Every entry in this file is a machine-learned estimate of what the listed functional would return, not a calculated or measured result. Some random noise has been added.

Property: defect-pair binding energy; system: the nearest-neighbour configuration of the O_C substitutional defect and the Na interstitial in 3C-SiC (remark: all defects neutral); ML-HSE06 value: 2.5 eV.
In this work, the binding energy for an extra B atom between lattice sites taken up by the Ti vacancy in anatase TiO2 (remark: all defects neutral) at the ML-HSE06 level is 6.63 eV.
Note on one Sb atom in place of a host N atom as a nearest neighbour of a vacant Ga site in GaN (P63mc): defect-pair binding energy (all species neutral, positive for attraction) with ML-HSE06 is 6.2 eV.
Estimated pair binding energy for a single Ru atom replacing Al paired with a vacancy on the N sublattice at nearest-neighbour distance in wurtzite AlN (remark: all defects neutral) (ML-HSE06): about 2.1 eV.
Here the neutral binding energy (referenced to the two isolated neutral defects, positive if pairing is favoured) for a single Te atom replacing O in the first coordination shell of an interstitial Nb atom in anatase TiO2 is given by ML-HSE06 as 1.0 eV.
When Sc2O3 containing W at a site normally held by Sc and an extra vanadium atom between lattice sites as nearest neighbours is treated with ML-HSE06, the neutral-pair binding energy (positive when the pair is more stable than its separate neutral parts) is 0.9 eV.
Within the ML-HSE06 approximation, the binding energy (separated minus paired, all defects neutral) for the 1NN complex of a vacancy on the O sublattice with the Ru_i defect in rutile TiO2 takes the value 0.6 eV.
Evaluating the defect-pair binding energy for Ba substituting for Al adjacent to Fe occupying one Al site in wurtzite AlN (remark: all defects neutral) with ML-HSE06 gives about 1.19 eV.
Based on ML-HSE06, the defect-pair binding energy (all species neutral, positive for attraction) for an extra Ta atom between lattice sites as a nearest neighbour of one Zr atom in place of a host Zn atom in ZnO is estimated at -0.7 eV.
In this work, the neutral-pair binding energy (positive when the pair is more stable than its separate neutral parts) for a single Se atom replacing O and substitutional H on the O site on neighbouring sites in SnO2 (P42/mnm) at the ML-HSE06 level is about 0.36 eV.
